Predictions of a model fitted to DFT for real and hypothetical materials

Task: estimate the ML-DFT-r2SCAN result for amorphous Ga34W56B10 (remark: a learned potential made the glass).
Answer: gravimetric density 14.18 g/cc

Q: What does ML-r²SCAN+rVV10 give for melt-quenched amorphous SiO<sub>2</sub>-PbO-HfO<sub>2</sub>-ZrO<sub>2</sub> (molar ratio 40:32:15:13) (remark: a learned potential made the glass)?
A: The gravimetric density is 5.87 g/cc.

Task: estimate the ML-DFT-r2SCAN result for a-Ni<sub>53</sub>Si<sub>25</sub>Mg<sub>15</sub>Nb<sub>7</sub> (remark: a learned potential made the glass).
Answer: gravimetric density 6.34 g/cc

Q: What does ML-r²SCAN+rVV10 give for melt-quenched amorphous S<sub>44</sub>Sb<sub>26</sub>Sn<sub>17</sub>Ge<sub>13</sub> (remark: a learned potential made the glass)?
A: The gravimetric density is 4.66 g/cc.